Predictions of a model fitted to DFT for known or invented materials (not first-principles results):

According to ML-r2SCAN, Re₃Co on top of amorphous SiO₂ (remark: a learned potential made the glass) has an unrelaxed work of adhesion of 1.25 J m⁻².